1. P2_1/c LaVO4(001) covered by P2_1/c La2SiO5(10-1): ML-r2SCAN+rVV10 (remark: this method failed a lab check) W_sep 1.12 J m-2
2. Fr2RhZnF6 [I4/mmm]: ML-r2SCAN+U estimated VBM–CBM gap 1.17 eV
3. amorphous Te44Sr30Mg19Y7 oxide: ML-DFT-r2SCAN (remark: a learned potential made the glass) form. energy -2.29 eV/atom
4. NbB2/AlN(000-1) stack: ML-r2SCAN with HSE06 band edges (remark: this method failed a lab check) n-SBH 2.50 eV
5. crystalline PtWN2/Al2O3 interface: ML-DFT-r2SCAN (remark: a learned potential made the glass) unrelaxed interfacial separation energy per unit area 1.47 J m-2
6. (210)-oriented Cd2GeO4 surface [Fd-3m, #227]: ML-DFT-r2SCAN surface energy per unit area 1.06 J m-2
7. (21-30)-oriented ordered AlTe0.75S0.25 surface [P6_3mc, #186]: ML-r2SCAN+rVV10 surface energy per unit area 0.63 J m-2
8. Be3Hg3Se2S20 [C2/m], Ca on Hg's site: ML-r2SCAN with HSE06 band edges (remark: further charges may be stable) trap level Et − Ev (0/-1) 2.26 eV